Estimates, from a fitted model

# ML-estimated compression modulus [GPa]; ML-estimated fusion temperature [K]; ML-estimated Debye temperature [K]
CaGe<sub>2</sub>As<sub>2</sub> = 59, 1186, 303
LiSrNbO<sub>4</sub> = 90, 1680, 436
LiClO3 = 27, 498, 352
POF = 9, 325, 218
PbTe<sub>0.8</sub>La<sub>0.2</sub> = 44, 1129, 155
CoBiTe = 80, 1079, 243
Ga<sub>0.05</sub>Zn<sub>0.95</sub> = 75, 716, 331
OsRh<sub>4</sub> = 290, 2181, 454
BPRh = 210, 1499, 434
Ce<sub>0.9</sub>Eu<sub>0.1</sub>O<sub>1.925</sub> = 190, 2674, 437
CaAu<sub>2</sub>C<sub>4</sub>N<sub>4</sub> = 22, 706, 191
Cu<sub>2</sub>C<sub>2</sub> = 100, 1187, 404
Si2SbNO5 = 43, 1191, 394
Zr<sub>2</sub>Sc<sub>4</sub>CoS<sub>4</sub> = 110, 1867, 410
Sr2AsGe2F17 = 37, 719, 285
Ta<sub>0.3</sub>W<sub>0.7</sub>B (Cmcm) = 340, 3017, 547